Estimated by a model fitted to DFT

compound & method & remark & result \\
\hline
CoGe(100) deposited on MoSi$_{2}$(001) & ML-estimated r2SCAN+rVV10 & - & interface separation energy 3.03 J/m² \\
Ba(110) on MoSi-ended Mo3Si(001) (A15 structure) & ML-estimated r2SCAN+rVV10 & this method has passed no lab check, and failed one on pairs that react & work of interfacial separation per unit area 2.03 J/m² \\
TmAu(110) deposited on TiSi$_{2}$(021) (Cmcm) & ML-estimated r2SCAN+rVV10 & - & interface separation energy 2.63 J/m² \\
ScAl$_{3}$(110) deposited on BaGeF$_{6}$(11$\bar{2}$0) & ML-estimated r2SCAN+rVV10 & this method failed a lab check: work of separation & interface separation energy 0.59 J/m² \\
TaSi$_{2}$(10$\bar{1}$1) deposited on Zr$_{2}$InN(10$\bar{1}$0) & ML-estimated r2SCAN+rVV10 & - & interface separation energy 1.87 J/m² \\
I41/amd CaCrO4(101) on P63/mmc CaIn2P2(0001) & ML-estimated r2SCAN+rVV10 & - & interface separation energy 0.86 J/m² \\
Im-3m Ir3Ge7(110) on P-62m SrAs(10-10) & ML-estimated r2SCAN+rVV10 & this method failed a lab check: work of separation & interface separation energy 1.73 J/m² \\
Ni$_{3}$S$_{2}$(10$\bar{1}$1) deposited on MgO(100) & ML-estimated r2SCAN+rVV10 & this method failed a lab check: work of separation & interface separation energy 0.78 J/m² \\